ML-r2SCAN+rVV10 with HSE06 band edges gives Rh (001) in contact with LaGaO<sub>3</sub> (010) an electron barrier of 3.01 eV.

ML-r2SCAN and PBEsol+U gives Ac2O3 in Pnma a static dielectric constant of 32.5.